Within ML-DD-RSH-CAM, a vacancy on the H sublattice ($\mathrm{V_{H}}$) in orthorhombic NiMg$_2$Na$_2$H$_6$ in Pnma, no. 62 (remark: further charges may be stable) is found to have a (0/-) thermodynamic transition level above the valence band edge of 2.13 eV.

Within ML-r²SCANh, tetragonal Ba$_3$Si$_2$O$_7$ in I4/mmm, no. 139 is found to have a static relative permittivity of 20.9.

Within ML-DFT-r2SCAN, orthorhombic Pt$_4$Pd$_4$Hg$_2$Mn$_2$Mg$_5$ in Immm, no. 71 is found to have a room-temperature resistivity of 13.8 μΩ·cm.

Within ML-r²SCAN+rVV10, amorphous Al$_{0.68}$La$_{0.23}$Si$_{0.09}$O$_{1.545}$ (remark: a learned potential made the glass) is found to have a Young's modulus E of 110 GPa.

rhombohedral Ga$_{15}$Zn$_{16}$TlO$_{16}$N$_{16}$ in R3m, no. 160 was studied in ML-DFT-r2SCAN, where its r2SCAN electronic dielectric constant equals 5.25.

a LaAl$_{0.75}$Lu$_{0.25}$O$_3$/LaAl$_{0.25}$Ga$_{0.75}$O$_3$ heterostructure (substrate: PbTiO$_3$(001)) was studied in an ML model of a dielectric-dependent hybrid + spin-orbit coupling (remark: this method failed a lab check), where its valence band lineup (first layer measured from the second layer) equals 0.18 eV.

Within ML-r²SCAN+rVV10, the (10-1) surface of AlPS4 in P-1 is found to have a valence band maximum below the vacuum level of 6.50 eV.

Within ML-r²SCAN+rVV10 with HSE06 band edges, the hexagonal Ti(0001)/trigonal SrZn$_2$As$_2$(0001) interface (remark: this method failed a lab check) is found to have a φ$_{Bn}$ of 0.39 eV.